A fitted model's guesses for materials that may not exist.

* NaGeHI₆O₁₈ (space group P1̄, #2): ML-DFT-r2SCAN birefringence Δn 0.175
* CdNi2MoO6 (space group R3): ML-HSE06, on the structure from r2SCAN+U, of the electrons alone, at long wavelengths birefringence Δn 0.088
* RbKAuBi (space group Pnma, #62): ML-HSE06, of the electrons alone, at long wavelengths birefringence Δn 0.799
* MnSc₂SnO₆ (space group R3, #146): ML-DFT-HSE06 birefringence Δn 0.054
* In₅P₃S₃ (space group Pmm2, #25): ML-r2SCAN and r2SCAN+rVV10 birefringence Δn 0.038
* Hf₃Si₃SnO₁₃ (space group C2/c, #15): ML-r2SCAN+U and HSE06 birefringence Δn 0.059
* Al2SiCN2 (space group Cmc21): ML-DFT-HSE06 birefringence Δn 0.053
* Rb₂ThAlF₉ (space group P321, #150): ML-DFT-r2SCAN birefringence Δn 0.014
* KAuF₆ (space group R3̄m, #166): ML-DFT-HSE06 birefringence Δn 0.026
* Ba₂CuIrO₆ (space group I4/m, #87): ML-DFT-HSE06 birefringence Δn 0.269
* SrSeO₃ (space group R3̄c, #167): ML-DFT-HSE06 birefringence Δn 0.097
* GeClF (space group Pna21): ML-r2SCAN, of the electrons alone, at long wavelengths birefringence Δn 0.108
* Ba₆Mn₃As₄P₂ (space group P4̄2m, #111): ML-r2SCAN+rVV10 and PBEsol+U birefringence Δn 0.181
* Ca₄Al₆CrO₁₆ (space group I4̄m2, #119): ML-DFT-HSE06 birefringence Δn 0.005
* Y6TeO12 (space group R-3): ML-DFT-r2SCAN birefringence Δn 0.026
* LaCuSe₂ (space group P2₁/c, #14): ML-DFT-r2SCAN birefringence Δn 0.166
* KLaGeS₄ (space group P2₁/m, #11): ML-DFT-HSE06 birefringence Δn 0.207
* CsGeSbO5 (space group C2/c): ML-DFT-HSE06 birefringence Δn 0.046
* Cd2SnSiP4 (space group I-4): ML-DFT-HSE06 birefringence Δn 0.021
* MgSeO4 (space group P21): ML-DFT-HSE06 birefringence Δn 0.024
* Ni₃V₂O₈ (space group P6₁, #169): ML-DFT-HSE06 birefringence Δn 0.045
* BiBTa₂O₈ (space group P1̄, #2): ML-DFT-r2SCAN birefringence Δn 0.106
* CsReSe₄ (space group F4̄3m, #216): ML-PBE0, of the electrons alone, at long wavelengths birefringence Δn 0.002
* Hf₂MgSi₂O₉ (space group P2/c, #13): ML-DFT-r2SCAN birefringence Δn 0.050